ML estimates for materials that may not exist (not calculations):

Crystal  Space group  Method  Result
MgNi4In  F-43m  ML-r2SCAN, quasi-harmonic to first order  r²SCAN orientation-averaged coefficient of linear thermal expansion at 300 K 13 ppm/°C
CdGeP2  I-42d  ML-DFT-r2SCAN  direction-averaged coefficient of linear thermal expansion (CLTE) at 300 K 6 ppm/°C
HfTi4N6  Cmcm  ML-DFT-r2SCAN  direction-averaged coefficient of linear thermal expansion (CLTE) at 300 K 7 ppm/°C
Na6Sc10Al2Rh7  R-3m  ML-r2SCAN, quasi-harmonic to first order  r²SCAN orientation-averaged coefficient of linear thermal expansion at 300 K 18 ppm/°C
La2Sn2O7  P-1  ML-DFT-r2SCAN  direction-averaged coefficient of linear thermal expansion (CLTE) at 300 K 7 ppm/°C
Mg10Ni3O16  C2/m  ML-r2SCAN+U  direction-averaged coefficient of linear thermal expansion (CLTE) at 300 K 8 ppm/°C
C8H7KO2S  P2_1/c  ML-DFT-r2SCAN  direction-averaged coefficient of linear thermal expansion (CLTE) at 300 K 25 ppm/°C
Lu3SnO  Pm-3m  ML-DFT-r2SCAN  direction-averaged coefficient of linear thermal expansion (CLTE) at 300 K 15 ppm/°C
Be7Zn3Te2Se8  C2/c  ML-r2SCAN, quasi-harmonic to first order  r²SCAN orientation-averaged coefficient of linear thermal expansion at 300 K 8 ppm/°C
Na2BiSbS4  P-1  ML-DFT-r2SCAN  direction-averaged coefficient of linear thermal expansion (CLTE) at 300 K 24 ppm/°C
WB6  P6_3/m  ML-r2SCAN, quasi-harmonic to first order  r²SCAN orientation-averaged coefficient of linear thermal expansion at 300 K 4 ppm/°C
LaPdBi  P6_3/mmc  ML-r2SCAN, quasi-harmonic to first order  r²SCAN orientation-averaged coefficient of linear thermal expansion at 300 K 13 ppm/°C
B21O24P5  P312  ML-r2SCAN, quasi-harmonic to first order  r²SCAN orientation-averaged coefficient of linear thermal expansion at 300 K 3 ppm/°C
Nb5Cr4Fe  P-6  ML-r2SCAN, quasi-harmonic to first order  r²SCAN orientation-averaged coefficient of linear thermal expansion at 300 K 7 ppm/°C
CoVGa4  P4/mmm  ML-DFT-r2SCAN  direction-averaged coefficient of linear thermal expansion (CLTE) at 300 K 13 ppm/°C
LaMn4Sn6  I-42m  ML-DFT-r2SCAN  direction-averaged coefficient of linear thermal expansion (CLTE) at 300 K 19 ppm/°C